Surrogate-model predictions

ML-estimated r2SCAN+rVV10 predicts that P63/mmc Er(10-10) on Pm-3n V3Sn(100) has a work of separation of 3.02 J/m².

ML-estimated r2SCAN+rVV10 predicts that the interface between CuAu(101) and MoB2(10−14) (remark: this method has passed no lab check, and failed one on pairs that react) has a work of separation of 2.78 J/m².

ML-estimated r2SCAN+rVV10 predicts that a film of Y4C5(100) (Pbam) on MoGe2(001) (Pnma) has a work of separation of 1.92 J/m².

ML-estimated r2SCAN+rVV10 predicts that P63/mmc La(0001) on Fm-3m Rb2Se(111) (remark: this method failed a lab check: work of separation) has a work of separation of 0.45 J/m².

ML-estimated r2SCAN+rVV10 predicts that I41md NbP(103) on Fm-3m Na2S(110) (remark: this method failed a lab check: work of separation) has a work of separation of 0.67 J/m².

ML-estimated r2SCAN+rVV10 gives a film of NiSi(111) (Pnma) on RbH(110) (Fm-3m) (remark: this method failed a lab check: work of separation) a work of separation of 1.6 J/m².

ML-estimated r2SCAN+rVV10 gives a film of Mo(110) (Im-3m) on LiC(011) (Immm) (remark: this method failed a lab check: work of separation) a work of separation of 2.09 J/m².

ML-estimated r2SCAN+rVV10 gives a film of FeB(001) (Pnma) on K2Pt(110) (Fm-3m) (remark: this method failed a lab check: work of separation) a work of separation of 1.45 J/m².

ML-estimated r2SCAN+rVV10 gives a film of Mg(10-10) (P63/mmc) on Sr2NI(11-20) (R-3m) (remark: this method failed a lab check: work of separation) a work of separation of 0.65 J/m².

ML-estimated r2SCAN+rVV10 predicts that F-43m BN(111)A on P-31m SrSb2O6(11-20) has a work of separation of 2.75 J/m².

ML-estimated r2SCAN+rVV10 predicts that a film of CeO2(110) (Fm-3m) on Pb2O3(100) (P21/c) has a work of separation of 1.56 J/m².

ML-estimated r2SCAN+rVV10 gives a film of Sr2GeSe4(100) (Ama2) on Cu2SiS3(010) (Cc) a work of separation of 0.56 J/m².

ML-estimated r2SCAN+rVV10 gives a film of YB2(10-10) (P6/mmm) on GeO2(110) (P42/mnm) (remark: this method failed a lab check: work of separation) a work of separation of 2.48 J/m².

ML-estimated r2SCAN+rVV10 gives the interface between Mg(0001) and LaAlO3(10−10) (remark: this method failed a lab check: a work of adhesion's change between two substrates) a work of separation of 0.93 J/m².

ML-estimated r2SCAN+rVV10 gives a film of TiB(001) (Pnma) on Gd2BiO2(001) (I4/mmm) a work of separation of 2.87 J/m².

ML-estimated r2SCAN+rVV10 predicts that F-43m SiGe(110) on I4/m Ga2Te5(101) has a work of separation of 1.39 J/m².

ML-estimated r2SCAN+rVV10 predicts that a film of ZrSi2(010) (Cmcm) on La2BiO2(101) (I4/mmm) has a work of separation of 1.88 J/m².

ML-estimated r2SCAN+rVV10 gives a film of Sb(0001) (R-3m) on WSi2(101) (I4/mmm) a work of separation of 0.93 J/m².

ML-estimated r2SCAN+rVV10 gives Pm-3m RuAl(110) on P-1 Mg2V2O7(001) (remark: this method failed a lab check: work of separation) a work of separation of 1.33 J/m².

ML-estimated r2SCAN+rVV10 predicts that a film of ZrIr3(100) (Pm-3m) on SrSnO3(001) (Pnma) (remark: this method failed a lab check: work of separation) has a work of separation of 2.68 J/m².

ML-estimated r2SCAN+rVV10 predicts that a film of Ti(10-11) (P63/mmc) on ScNiSb(110) (F-43m) (remark: this method failed a lab check: work of separation) has a work of separation of 2.9 J/m².

ML-estimated r2SCAN+rVV10 predicts that a film of Si(110) (Fd-3m) on AgGaS2(110) (I-42d) has a work of separation of 1.58 J/m².

ML-estimated r2SCAN+rVV10 predicts that a film of RbTbS2(10-14) (R-3m) on ZrO2(101) (P42/nmc) has a work of separation of 0.67 J/m².

ML-estimated r2SCAN+rVV10 gives I4/mmm VNi3(001) on Pnma PtSi(100) a work of separation of 4.28 J/m².

ML-estimated r2SCAN+rVV10 predicts that a film of K3Sb(0001) (P63/mmc) on InF3(0001) (R-3c) has a work of separation of 1.12 J/m².

ML-estimated r2SCAN+rVV10 gives P63/mmc Be(0001) on P6/mmm LaGa2(10-11) a work of separation of 2.18 J/m².

ML-estimated r2SCAN+rVV10 predicts that a film of MnAl(001) (P4/mmm) on Pt2Si3(10-10) (P63/mmc) has a work of separation of 3.05 J/m².

ML-estimated r2SCAN+rVV10 predicts that a film of Zr2Ni(101) (I4/mcm) on Cr2AlC(0001) (P63/mmc) has a work of separation of 4.32 J/m².

ML-estimated r2SCAN+rVV10 gives R-3m Sb2Te3(0001) on Fm-3m SrF2(111) a work of separation of 0.28 J/m².

ML-estimated r2SCAN+rVV10 predicts that a film of Ti(10-10) (P63/mmc) on Ru7B3(10-10) (P63mc) has a work of separation of 6.09 J/m².

ML-estimated r2SCAN+rVV10 gives a film of CoSi2(110) (Fm-3m) on Fe3C(010) (Pnma) a work of separation of 4.21 J/m².

ML-estimated r2SCAN+rVV10 gives a film of TiB2(0001) (P6/mmm) on Hf2Si(101) (I4/mcm) a work of separation of 4.72 J/m².